Formula & Space group & System & Functional & Remark & Result \\
\hline
tetragonal Rh2IrGa & I4/mmm, no. 139 & (112) surface & ML-RPBE & - & RPBE-calculated hydrogen adsorption energy ΔE_H* -0.5 eV \\
monoclinic NaLiRh5CuAu4In20 & Cm, no. 8 & - & ML-DFT (r2SCAN) & - & shear modulus 30 GPa \\
amorphous Sn0.6Zr0.4O2 on GaN & - & - & ML-r2SCAN with hybrid band edges & a learned potential made the glass; this method failed a lab check & electron tunneling barrier -0.3 eV \\
Sc6Zr2N & P-3m1 & - & ML-DFT (r2SCAN) & - & predicted band gap 0.0 eV \\
hexagonal In3SbO4 & P6_3, no. 173 & - & ML-DFT (r2SCAN) & - & static k value 16 \\
RhIrAl2 & P1 & - & ML-DFT (r2SCAN) & - & ħω_p 2.9 eV \\
GaAs0.875Sb0.125/InP heterojunction, pseudomorphic on InP(001) & - & - & ML-HSE06 + SOC & this method failed a lab check & barrier height for holes going from GaAs0.875Sb0.125 to InP 0.7 eV \\
CeCrB4 & I4/mmm & - & ML-DFT (r2SCAN) & - & electron-phonon resistivity at 300 K 42 micro-ohm cm \\
AuPb3/GaAs (001) metal-semiconductor junction & - & - & ML-DFT (r2SCAN) & - & energy per unit interface area 0.6 J/m² \\
magnesium zinc tin oxide glass (Zn/(Mg+Zn+Sn) = 0.38, Sn/(Mg+Zn+Sn) = 0.08) & - & - & ML-r2SCAN+rVV10 & a learned potential made the glass & Young's modulus (Y) 114 GPa \\
trigonal HfPt2Sb2 & P-3m1, no. 164 & - & ML-DFT (r2SCAN) & - & predicted band gap 0.0 eV \\
Bi2S3 & R-3m & neutral S vacancy, S-rich & ML-r2SCAN+rVV10 & - & E_f 1.8 eV \\
amorphous Ge79Ti21 oxynitride with 32% N & - & - & an ML model of a learned potential & - & density 3.9 g/cm³ \\
ScPd2Ga on SiGe(110) & - & - & ML-r2SCAN with HSE06 band edges & this method failed a lab check & electron Schottky barrier 0.6 eV \\
GaSe & P-6m2 & F on Se's site & ML-r2SCAN+rVV10 with HSE06 band edges & further charges may be stable & E(0/−1) - E_VBM 0.8 eV \\
Ag3Tc/Al2O3 interface & - & - & ML-DFT (r2SCAN) & a learned potential made the glass & work of separation with slabs frozen at the interface geometry 0.6 J/m² \\